Formula  Space group  Case  Method  Work function [eV]
orthorhombic Sr2CuN  Cmcm, No. 63  (010) surface  ML-DFT-PBEsol  2.89
Y3Zn  I4/mmm  (100) surface  ML-DFT-r2SCAN  3.19